Estimates for ideal, clean interfaces

surrogate r2SCAN+rVV10 gives TiTc(100) (Pm-3m) deposited on Mo2N(001) (I41/amd) a work of separation of 6.18 J/m². surrogate r2SCAN+rVV10 predicts that RbCl(100) (Fm-3m) deposited on LiBr(110) (Fm-3m) has a work of separation of 0.25 J/m². surrogate r2SCAN+rVV10 gives Sb(0001) (R-3m) deposited on YOF(01-12) (R-3m) (remark: this method failed a lab check: work of separation) a work of separation of 0.3 J/m². surrogate r2SCAN+rVV10 gives La2Hf2O7(110) (Fd-3m) deposited on KLaO2(10-14) (R-3m) a work of separation of 1.02 J/m². surrogate r2SCAN+rVV10 predicts that Sm2O2S(0001) (P-3m1) deposited on MgMoN2(10-10) (P63/mmc) has a work of separation of 1.22 J/m². surrogate r2SCAN+rVV10 gives Cu3Au(111) (Pm-3m) deposited on TiTc(100) (Pm-3m) a work of separation of 3.39 J/m². surrogate r2SCAN+rVV10 predicts that AgMg(110) on Ta2Si(112) (CuAl2 structure) (remark: this method has passed no lab check, and failed one on pairs that react) has a work of separation of 2.34 J/m². surrogate r2SCAN+rVV10 gives Nb4O5(201) (P42/nmc) deposited on CdCl2(0001) (R-3m) (remark: this method failed a lab check: work of separation) a work of separation of 0.46 J/m². surrogate r2SCAN+rVV10 gives Co(111) (Fm-3m) deposited on Y2C3(110) (I-43d) a work of separation of 2.4 J/m². surrogate r2SCAN+rVV10 gives Al(110) (Fm-3m) deposited on SrCaSn(001) (Pnma) (remark: this method failed a lab check: work of separation) a work of separation of 1.16 J/m². surrogate r2SCAN+rVV10 gives Pm-3m TbMg(100) on P63/mmc MnAs(10-10) a work of separation of 2.62 J/m². surrogate r2SCAN+rVV10 predicts that AlB2(10-12) (P6/mmm) deposited on BaSe3(100) (P-421m) (remark: this method failed a lab check: work of separation) has a work of separation of 1.61 J/m². surrogate r2SCAN+rVV10 gives C(100) (Fd-3m) deposited on InF3(10-14) (R-3c) a work of separation of 1.59 J/m². surrogate r2SCAN+rVV10 gives P63/mmc Ta2GaC(0001) on Fm-3m Cu(100) a work of separation of 4.46 J/m². surrogate r2SCAN+rVV10 gives I4/mmm In(110) on Pmmn Cu3Ge(001) a work of separation of 1.69 J/m². surrogate r2SCAN+rVV10 predicts that TiSe(10-10) (P63/mmc) deposited on Cr(100) (Im-3m) has a work of separation of 1.94 J/m².